At the ML-r2SCAN+rVV10 and r2SCAN level, orthorhombic Cd$_2$ZnTe$_2$Se (space group Cmc2$_1$) shows an electron polaron binding of 7 meV. At the ML-r²SCAN level, triclinic SbO(TeO$_4$) (space group P-1) shows an electron polaron binding of 130 meV. At the ML-r²SCAN level, tetragonal AgBiMo$_2$O$_8$ (space group I-4) shows an electron polaron binding of 185 meV. At the ML-r²SCAN level, tetragonal MgLa$_2$O$_4$ (space group P4$_1$22) shows an electron polaron binding of 199 meV. At the ML-r²SCAN level, monoclinic MnGaSbO$_6$ (space group P2/c) shows an electron polaron binding of 160 meV. At the ML-r2SCAN+rVV10 and r2SCAN level, monoclinic Gd$_2$CuTiO$_6$ (space group P2$_1$/c) shows an electron polaron binding of 183 meV. According to ML-r²SCAN, orthorhombic In$_2$SiSnHgSe$_8$ (space group P2$_1$2$_1$2) has an electron polaron binding of 11 meV. According to ML-r²SCAN, Ba3Zn6Si4WO20 (space group C2/m) has an electron polaron binding of 227 meV. According to ML-r²SCAN, double perovskite Sr$_2$YSbO$_6$ has an electron polaron binding of 139 meV. According to ML-r2SCAN+rVV10 and r2SCAN, tetragonal Be$_4$Zn$_3$Sn$_2$Te$_8$Se (space group P4/mmm) has an electron polaron binding of 13 meV. At the ML-r²SCAN level, orthorhombic MgMoO$_4$ (space group Fdd2) shows an electron polaron binding of 333 meV. According to ML-r2SCAN+rVV10 and r2SCAN, Ba2SeS (space group R-3m) has an electron polaron binding of 58 meV. At the ML-r²SCAN level, tetragonal Sr$_4$MgAl$_2$Bi$_2$O$_5$ (space group P4/nmm) shows an electron polaron binding of 58 meV. At the ML-r²SCAN level, monoclinic Ba$_2$Po$_3$O$_8$ (space group P2$_1$) shows an electron polaron binding of 146 meV. At the ML-r2SCAN+rVV10 and r2SCAN level, rhombohedral Sb$_2$SSe$_2$ (space group R3m) shows an electron polaron binding of 15 meV. At the ML-r²SCAN level, Ag3PtCl7 (space group P21) shows an electron polaron binding of 39 meV.